ML-r2SCAN+U and HSE06 predicts that triclinic WTa$_6$PdLa$_8$O$_{32}$ (space group P1) has a total integrated IR intensity of 48618 km/mol.
ML-r2SCAN+U and HSE06 predicts that rhombohedral SnNiCs$_2$GeF$_{11}$ (space group R-3) has a total integrated IR intensity of 3063 km/mol.
ML-r2SCAN predicts that monoclinic PbB$_2$O$_5$ (space group C2/m) has a total integrated IR intensity of 8470 km/mol.
ML-r2SCAN predicts that trigonal Mo$_2$ScLiO$_8$ (space group P-3m1) has a total integrated IR intensity of 12315 km/mol.
ML-r2SCAN predicts that rhombohedral HgB$_2$O$_4$ (space group R3c) has a total integrated IR intensity of 7156 km/mol.
ML-r2SCAN predicts that triclinic CoK$_4$P$_2$S$_8$ (space group P-1) has a total integrated IR intensity of 3762 km/mol.
ML-r2SCAN+rVV10 and r2SCAN predicts that RhSbSe4 (space group C2/m) has a total integrated IR intensity of 903 km/mol.
ML-r2SCAN+rVV10 and r2SCAN gives cubic BeMg$_6$CaTe$_8$ (space group P-43m) a total integrated IR intensity of 4263 km/mol.